Surrogate-model predictions

When the bcc Cs(110)/trigonal Co2AlSi2(0001) interface is calculated with estimated r2SCAN+rVV10, the work of separation W_sep is 1.09 J m⁻².